| compound | space group | system | functional | result |
|---|---|---|---|---|
| Y₅Ru₂Bi | I4/mcm, no. 140 | (110)-oriented surface | ML-RPBE | RPBE ΔE_ads(*S) -3.15 eV |
| LiYS₂ | R-3m, no. 166 | (10-14)-oriented surface | ML-DFT-r2SCAN | valence band maximum below the vacuum level 5.47 eV |
| Yb₄Ni₁₃C₄ | Cmmm, no. 65 | (100)-oriented surface | an ML model of the study of adsorption in HSE06 (starting from r2SCAN's structures) | Ead of H using HSE06 -0.99 eV |
| Gd₂TiMoO₈ | I-4, no. 82 | - | ML-DFT-r2SCAN | ion-clamped dielectric constant 4.65 |